# Approximate values from a learned model for known or invented materials (not simulated directly)

We ran ML-r2SCAN+U on monoclinic KCu2FeV2O9 (space group C2) (absolute temperature 300 K) and found that its k_L (no isotope scattering) is 2.0 W m⁻¹ K⁻¹.
When KCoCl3 (space group Pnma) (at 300 K) is calculated with ML-r2SCAN+U, the k_L (no isotope scattering) is 1.1 W m⁻¹ K⁻¹.
We ran ML-r2SCAN on ZnAsP (space group I212121) (at 300 K) and found that its k_L (no isotope scattering) is 10 W m⁻¹ K⁻¹.
We ran ML-r2SCAN+rVV10 on monoclinic Rb9Na3Nb4Te4S12 (space group Cc) (absolute temperature 300 K) and found that its k_L (no isotope scattering) is 0.29 W m⁻¹ K⁻¹.
We ran ML-r2SCAN on trigonal YAlCF2 (space group P3m1) (absolute temperature 300 K) and found that its k_L (no isotope scattering) is 8 W m⁻¹ K⁻¹.
When cubic Ga4AsP3 (space group P-43m) is calculated with ML-r2SCAN, the r2SCAN-BTE orientationally averaged lattice thermal conductivity at 300 K in the isotopically pure limit is 57 W m⁻¹ K⁻¹.
We ran ML-r2SCAN on orthorhombic Ca7Cu14SiF46 (space group Pnnm) (absolute temperature 300 K) and found that its k_L (no isotope scattering) is 1.3 W m⁻¹ K⁻¹.
When monoclinic Ag2TiO3 (space group C2/m) is calculated with ML-r2SCAN, the r2SCAN-BTE orientationally averaged lattice thermal conductivity at 300 K in the isotopically pure limit is 2.3 W m⁻¹ K⁻¹.